Properties predicted by machine learning for possibly hypothetical materials (not calculations):

According to ML-DFT-r2SCAN, Sr$_{6}$Ge$_{5}$Sb$_{2}$ (Cmmm, orthorhombic) has a C11 of 80 GPa.
According to ML-DFT-r2SCAN, CaBa$_{11}$Pd (C2/m, monoclinic) has an E of 13.5 GPa.
At the ML-r2SCAN+rVV10 level, SiN2 (Pa-3) shows a mean sound speed of 7.23 km/s.
At the ML-DFT-r2SCAN level, Sc$_{4}$Sb$_{2}$N (Pmm2, orthorhombic) shows a R(633 nm) of 33.2 %.
According to ML-DFT-r2SCAN, RbSbCu2F8 (I422) has an electron m* (∥ c) of 11.1 m0.
At the ML-r2SCAN+U and HSE06 level, Li$_{2}$CoCl$_{4}$ (Pnma, orthorhombic) shows a lattice contribution to the static dielectric constant of 4.42.
According to ML-DFT-r2SCAN, Sr$_{3}$BiRu$_{4}$O$_{14}$ (R$\bar{3}$m, rhombohedral) has a mean sound speed of 4.17 km/s.
At the ML-r2SCAN+rVV10 with HSE06 band edges level, a F dopant on an O site ($\mathrm{F_{O}}$) in Bi$_{6}$TeO$_{12}$ (R$\bar{3}$, rhombohedral) (under the most favorable growth conditions for the defect) (remark: further charges may be stable) shows an E$_{form}$ at the VBM (q = 0) of 1.30 eV.